ML estimates for materials that may not exist (not first-principles results):

According to ML-r2SCAN+rVV10, the IrO2 (110)/monolayer WSi2N4 contact has a unrelaxed work of separation of 0.55 J/m².